Surrogate-model predictions

We ran estimated HSE06 on an extra C atom between lattice sites as a nearest neighbour of the Ta_Hf substitutional defect in baddeleyite-type HfO2 and found that its binding energy for all-neutral constituents is 1.69 eV.

We ran ML-predicted HSE06 on the Ba_In-F_P pair in zinc-blende InP and found that its binding energy for Ba_In(-1) + F_P(+1) → Ba_In–F_P(0) is 1.54 eV.

When the Sr_In-V_In pair in bixbyite In2O3 is calculated with ML-predicted HSE06, the reaction energy gain for Sr_In(-1) + v_In(0) → Sr_In–v_In(-1) is 0.91 eV.

We ran surrogate HSE06 on an extra Ni atom between lattice sites and the Y_Zr substitutional defect side by side in m-ZrO2 and found that its binding energy (positive if they attract) (Y_Zr(-1) + Ni_i(0) → Y_Zr–Ni_i(-1)) is 0.23 eV.

When interstitial Li next to interstitial N in wurtzite GaN (space group P63mc) is calculated with surrogate HSE06, the binding energy (positive if they attract) (Li_i(+1) + N_i(+1) → Li_i–N_i(+2)) is -0.36 eV.

We ran ML-predicted HSE06 on C on Hf's site next to Se on O's site in HfZrO4 (space group Pc) (an ordered alloy) and found that its reaction energy gain for C_Hf(0) + Se_O(0) → C_Hf–Se_O(0) is 2.31 eV.

When Si replacing a Zn atom paired with a F interstitial in InGaZnO4 (space group P2/m) (an ordered alloy) is calculated with surrogate HSE06, the binding energy (positive if they attract) (Fermi level at the conduction band's bottom) is 0.84 eV.

When Sc on Sn's site next to Sn on O's site in litharge-type SnO is calculated with ML-estimated HSE06, the binding energy of the pair in charge state +3 is 1.59 eV.

When the Ni_i defect and Ga occupying one Sc site side by side in cubic Sc2O3 (space group Ia-3) is calculated with estimated HSE06, the binding energy of the complex formed via Ga_Sc(0) + Ni_i(+1) → Ga_Sc–Ni_i(+1) is 0.47 eV.

When N replacing a B atom paired with a Cu atom at an interstitial site in hexagonal BN is calculated with ML-estimated HSE06, the neutral binding energy is 2.57 eV.

We ran ML-HSE06 on a chromium interstitial paired with a H_i interstitial in wurtzite ZnO (space group P63mc) and found that its association energy for Cr_i(0) + H_i(+1) → Cr_i–H_i(+1) is 0.46 eV.

We ran surrogate HSE06 on a complex of an extra, interstitial Ni atom and a Ni_i interstitial in silicon and found that its binding energy, neutral complex from neutral partners is 0.12 eV.

When the Mo_Al-Mn_i complex in theta-Al2O3 is calculated with estimated HSE06, the binding energy of the complex formed via Mo_Al(0) + Mn_i(0) → Mo_Al–Mn_i(0) is 0.99 eV.

When an As_Si substitution paired with interstitial K in 4H-SiC (space group P63mc) is calculated with ML-predicted HSE06, the pair binding energy (As_Si(+1) + K_i(+1) + 2 e⁻ → As_Si–K_i(0)) is 0.27 eV.

We ran surrogate HSE06 on Be on Ge's site next to Ti on Ge's site in quartz-type GeO2 and found that its binding energy (attraction positive) for Be_Ge(+1) + Ti_Ge(+1) → Be_Ge–Ti_Ge(+2) is 0.67 eV.

When a single Cl atom replacing O and substitutional B on the Si site side by side in hafnon, HfSiO4 is calculated with ML-predicted HSE06, the energy lowering upon pairing, B_Si(+1) + Cl_O(+1) → B_Si–Cl_O(+2) is 1.4 eV.